ML-r2SCAN with HSE06 band edges gives a ZrTe3/InGaAs2(001) stack (remark: this method failed a lab check) an electron barrier of -0.01 eV.